A fitted model's guesses for materials that may not exist.

| compound | theory | remark | Young's modulus [GPa] |
|---|---|---|---|
| amorphous Si0.69P0.31O2.155 | ML-r2SCAN+rVV10 | a learned potential made the glass | 60 |
| amorphous Hf0.53Zr0.33Ba0.14O1.86 | ML-r2SCAN+rVV10 | a learned potential made the glass | 116 |
| amorphous Pb57Al43 oxynitride with 12% N | ML-r2SCAN+rVV10 | a learned potential made the glass | 49.5 |
| amorphous silicon boron magnesium germanium oxide (B/(Si+B+Mg+Ge) = 0.37, Mg/(Si+B+Mg+Ge) = 0.12, Ge/(Si+B+Mg+Ge) = 0.11) | ML-r2SCAN+rVV10 | a learned potential made the glass | 50.0 |
| amorphous Si–N–H (60 at.% Si, 19 at.% N and 21 at.% H, 2.243 g/cm3) | ML-r2SCAN+rVV10 | a learned potential made the glass | 104 |
| amorphous Ag33Sn11S38Te18 | ML-r2SCAN+rVV10 | a learned potential made the glass | 34.2 |
| amorphous As14Ge7S25Te54 | ML-r2SCAN+rVV10 | a learned potential made the glass | 18.2 |
| amorphous Ge24Sb6P40S30 | ML-r2SCAN+rVV10 | a learned potential made the glass | 33.5 |
| amorphous Ta52La31Al17 oxide | ML-r2SCAN+rVV10 | a learned potential made the glass | 91 |
| amorphous Zr57Hf30Zn13 oxynitride with 7% N | ML-r2SCAN+rVV10 | a learned potential made the glass | 140 |
| amorphous Al0.46Si0.38W0.16O1.93 | ML-r2SCAN+rVV10 | a learned potential made the glass | 72 |
| amorphous Si0.4B0.31Na0.29O1.41 | ML-r2SCAN+rVV10 | a learned potential made the glass | 41.9 |
| amorphous In0.76Zn0.15Hf0.09O1.47 | ML-r2SCAN+rVV10 | a learned potential made the glass | 110 |
| Fe0.4Co0.4B0.2 glass | ML-DFT (r2SCAN) | a learned potential made the glass; the modulus is about 15% above a fully relaxed glass's | 179 |
| amorphous Ta0.87Sc0.1Si0.03O2.385 | ML-r2SCAN+rVV10 | a learned potential made the glass | 92 |
| amorphous TaAlOxNy (Ta:Al = 52:48, O:N = 89:11) | ML-r2SCAN+rVV10 | a learned potential made the glass | 125 |
| amorphous Ag43Zr20C37 | ML-r2SCAN+rVV10 | a learned potential made the glass | 84 |
| B17Fe75Nb8 glass | ML-DFT (r2SCAN) | a learned potential made the glass; the modulus is about 15% above a fully relaxed glass's | 164 |
| amorphous Al0.47Ti0.32Nb0.21O1.87 | ML-r2SCAN+rVV10 | a learned potential made the glass | 126 |
| amorphous Zr54Ti25Te21 oxide | ML-r2SCAN+rVV10 | a learned potential made the glass | 102 |
| amorphous Ge20Se49Te31 | ML-r2SCAN+rVV10 | a learned potential made the glass | 15.7 |
| amorphous Ga0.69Ti0.18Hf0.1Te0.03O1.655 | ML-r2SCAN+rVV10 | a learned potential made the glass | 114 |
| amorphous AlTaHfOxNy (Al:Ta:Hf = 48:33:19, O:N = 68:32) | ML-r2SCAN+rVV10 | a learned potential made the glass | 155 |
| amorphous In0.65Ga0.24B0.11O1.5 | ML-r2SCAN+rVV10 | a learned potential made the glass | 105 |
| amorphous Hf0.72Al0.14Zr0.14O1.93 | ML-r2SCAN+rVV10 | a learned potential made the glass | 151 |
| amorphous In0.84Sn0.13Zn0.03O1.55 | ML-r2SCAN+rVV10 | a learned potential made the glass | 111 |
| amorphous Te0.59Bi0.32B0.07Ge0.02O1.805 | ML-r2SCAN+rVV10 | a learned potential made the glass | 42.4 |
| amorphous Hf0.55W0.34Ti0.06Y0.05O2.315 | ML-r2SCAN+rVV10 | a learned potential made the glass | 84 |
| amorphous H62Se38 (2.019 g/cm3) | ML-r2SCAN+rVV10 | a learned potential made the glass | 38.6 |
| B6Fe33Ti61 glass | ML-DFT (r2SCAN) | a learned potential made the glass; the modulus is about 15% above a fully relaxed glass's | 105 |
| amorphous Sn44Zn31In25 oxide | ML-r2SCAN+rVV10 | a learned potential made the glass | 115 |
| amorphous SiGaOxNy (Si:Ga = 65:35, O:N = 56:44) | ML-r2SCAN+rVV10 | a learned potential made the glass | 137 |